Machine-learning estimates, not calculations

monoclinic HfO2, complex of an Al atom occupying a Hf site and Sr at a Hf site / ML-HSE06 / complex binding energy, Al_Hf(-1) + Sr_Hf(-2) → Al_Hf–Sr_Hf(-3) 0.22 eV
cubic In2O3, K_In-V_In pair / ML-predicted HSE06 / complex binding energy for total charge -2 1.25 eV